Surrogate-model predictions

{"compound": "monoclinic HfO2", "system": "substitutional C on the O sublattice next to interstitial Co", "method": "estimated HSE06", "binding energy for C_O(-2) + Co_i(-1) → C_O–Co_i(-3) [eV]": 0.28}
{"compound": "beta-Ga2O3", "space_group": "C2/m", "system": "nearest-neighbor pair of substitutional Zn on the Ga sublattice and K at a Ga site", "method": "estimated HSE06", "binding energy when E_F lies at mid-gap [eV]": -0.52}
{"compound": "monoclinic ZrO2", "system": "V_O defect with Cd substituting for Zr as its nearest neighbour", "method": "surrogate HSE06", "binding energy evaluated at the conduction band's bottom [eV]": 0.88}
{"compound": "α-Al2O3", "system": "first-neighbour pair formed by the Mn_i defect and the O vacancy", "method": "ML-estimated HSE06", "remark": "shallow levels aren't counted", "transition level above valence band (0/-1) [eV]": 6.74}
{"compound": "zinc-blende GaAs", "system": "W_Ga-V_As pair", "method": "ML-HSE06", "remark": "shallow levels aren't counted", "transition level above valence band (+1/0) [eV]": 0.61}
{"compound": "bixbyite In2O3", "system": "complex of a Si_In substitution and Ti replacing an In atom", "method": "ML-estimated HSE06", "binding energy for E_F pinned at the conduction band's bottom [eV]": -0.03}
{"compound": "rhombohedral LaAlO₃", "space_group": "R3̄c, no. 167", "system": "interstitial vanadium diffusion, q=+3", "method": "ML-r²SCAN", "migration barrier [eV]": 1.79}
{"compound": "4H-SiC", "space_group": "P63mc", "system": "Ni interstitial beside Al substituting for Si", "method": "surrogate HSE06", "remark": "shallow levels aren't counted", "energy of the 0/-1 transition above the valence band top [eV]": 1.7}
{"compound": "diamond (C)", "system": "first-neighbour pair formed by an interstitial Li atom and a single As atom replacing C", "method": "ML-estimated HSE06", "remark": "shallow levels aren't counted", "+1/0 thermodynamic level (from VBM) [eV]": 2.81}
{"compound": "BAs", "space_group": "F-43m", "system": "vanadium migration by the interstitial mechanism, zinc-blende, charge +2", "method": "ML-predicted r2SCAN", "migration barrier [eV]": 2.78}
{"compound": "rutile SnO2", "system": "one C atom in place of a host O atom next to one Se atom in place of a host O atom", "method": "surrogate HSE06", "binding energy (positive if they attract) (C_O(0) + Se_O(0) → C_O–Se_O(0)) [eV]": 1.18}
{"compound": "In0.5Ga0.5As, with In and Ga in alternate (001) planes (the real alloy is mostly random)", "system": "first-neighbour pair formed by Fe on the Ga sublattice and Li at an interstitial site", "method": "ML-estimated HSE06", "fixed-charge binding energy (q = 0) [eV]": 0.48}
{"compound": "silicon", "system": "interstitial Na and the C_i defect side by side", "method": "surrogate HSE06", "neutral complex dissociation energy [eV]": 1.2}
{"compound": "HfZrO4", "system": "Cu_i, q = 0, ordered ferroelectric", "method": "ML-estimated r2SCAN", "hopping barrier for long-range diffusion [eV]": 1.36}
{"compound": "tetragonal SrTiO3", "system": "S occupying one O site and Fe on the Ti sublattice on neighbouring sites", "method": "estimated HSE06", "binding energy evaluated at the host's own trapped hole's level [eV]": 0.18}
{"compound": "tungstenite (WS2)", "space_group": "P63/mmc", "system": "substitutional Zn on the W sublattice paired with a W vacancy", "method": "ML-HSE06", "neutral binding energy [eV]": 1.55}
{"compound": "SiGe", "space_group": "F-43m", "system": "interstitial S, q = -2, ordered zinc-blende", "method": "ML-predicted HSE06", "migration barrier [eV]": 1.33}
{"compound": "hafnon, HfSiO4", "system": "Y on the Hf site beside C substituting for Hf", "method": "ML-estimated HSE06", "remark": "shallow levels aren't counted", "transition level above valence band (-3/-5) [eV]": 6.53}
{"compound": "germanium", "system": "nearest-neighbour pair of substitutional Ga on the Ge site and a single K atom replacing Ge", "method": "ML-HSE06", "association energy for Ga_Ge(-1) + K_Ge(0) → Ga_Ge–K_Ge(-1) [eV]": 0.64}
{"compound": "garnet Y3Al5O12", "system": "mobile interstitial Ge in charge state +2", "method": "ML-r2SCAN", "diffusion barrier [eV]": 0.96}
{"compound": "cubic BN", "system": "Sn_B substitutional defect and the F-on-N substitution side by side", "method": "ML-predicted HSE06", "remark": "shallow levels aren't counted", "transition level for -2/-3 relative to the VBM [eV]": 5.74}
{"compound": "wurtzite AlN", "space_group": "P63mc", "system": "C_N-Fe_Al pair", "method": "estimated HSE06", "energy lowering upon pairing, C_N(-1) + Fe_Al(-1) → C_N–Fe_Al(-2) [eV]": -0.71}
{"compound": "cubic Y2O3", "system": "C-on-O substitution in the first coordination shell of substitutional Ca on the Y site", "method": "estimated HSE06", "remark": "shallow levels aren't counted", "thermodynamic 0/-1 level above the valence band [eV]": 3.61}
{"compound": "zinc-blende GaP", "system": "Hf interstitial, q = +4", "method": "ML-HSE06", "diffusion barrier [eV]": 2.05}